Estimated by a model fitted to DFT

Task: estimate the estimated r2SCAN+rVV10 result for Fm-3m HgPo(100) on Cmcm Hf3AlN(010).
Answer: work of separation 3 J/m²

Q: What does estimated r2SCAN+rVV10 give for a film of ZrSiS (001) on Ba$_{2}$OTe (001) (remark: this method failed a lab check: work of separation)?
A: The work of separation is 0.5 J/m².

Task: estimate the estimated r2SCAN+rVV10 result for a film of GaAs (110) on PrOCl (001).
Answer: work of separation 0.2 J/m²

Q: What does estimated r2SCAN+rVV10 give for a film of ScSe (100) on ilmenite-type CaSnO$_{3}$ (0001) (remark: this method failed a lab check: work of separation)?
A: The work of separation is 0.8 J/m².

Task: estimate the estimated r2SCAN+rVV10 result for R-3 ZnPdF6(0001) on R-3 MgTiO3(0001).
Answer: work of separation 1.9 J/m²

Task: estimate the estimated r2SCAN+rVV10 result for a film of Ni$_{2}$In$_{3}$ (10-10) on PtSi (011).
Answer: work of separation 2.5 J/m²

Q: What does estimated r2SCAN+rVV10 give for a film of HfH$_{2}$ (101) on In (001)?
A: The work of separation is 1.5 J/m².

Q: What does estimated r2SCAN+rVV10 give for Li(110) on BeAl2O4(101) (olivine structure) (remark: this method failed a lab check: a work of adhesion's change between two substrates)?
A: The work of separation is 1.7 J/m².